Machine-learning estimates, not calculations

{"compound": "2H-S₂W", "system": "Na on the W site next to C on the S site", "method": "ML-estimated hybrid DFT (HSE06)", "binding energy (positive if they attract) (between neutral defects) [eV]": 1.62}